Estimates, from a fitted model

# ML-estimated bandgap [eV]; ML-estimated shear modulus [gigapascals]
La₀.₇Ce₀.₃N (lanthanum cerium nitride) = 1.22, 56
SiO₁.₉S₀.₁ = 7.57, 39
GdSmSO2 (P-3m1) = 4.30, 62
AgSmO₂ (silver samarium oxide) = 3.45, 30
TmAl₃Fe₄O₁₂ (thulium aluminum iron oxide) = 2.12, 100
Rb₃Nb₂AgS₁₂ (rubidium niobium silver sulfide) = 1.91, 10
LiFeSi₃SnO₁₀ = 3.13, 51
Gd₃Mg₀.₅Si₀.₉₉Sn₀.₀₁S₇ = 2.81, 32
HgTeCl = 2.17, 11
BaCu2Ge0.2Sn0.8Se4 = 1.60, 21
Ba₀.₄₂Sr₀.₅₈TiO₃ (barium strontium titanium oxide) = 3.36, 90
ordered MgTe₀.₇₅Se₀.₂₅ = 3.36, 14
LiGe₃HO₇ = 5.10, 41
YbBiP₂S₈ (#141) = 1.68, 16
Cd₀.₁₅Mg₁.₈₅Si (cadmium magnesium silicide) = 0.78, 45
Pb₃Pt₁.₄Ti₀.₆O₅F₄ = 2.40, 27
CaTm₃Ge₃BiO₁₃ = 3.90, 53
Sr₀.₈Ba₀.₂Sc₃AgS₆ = 1.96, 34
Mg4Bi15Cl3O25 = 2.95, 30
AsO = 3.34, 11
Pb₀.₇₈Sr₀.₂₂Se (lead strontium selenide) = 0.73, 26
NaYPtS₃ (sodium yttrium platinum sulfide) = 1.78, 22
BrNaNd2O3 = 4.60, 34
IrSb₂.₉₇As₀.₀₃Pt₀.₀₀₄ (#204) = 0.33, 64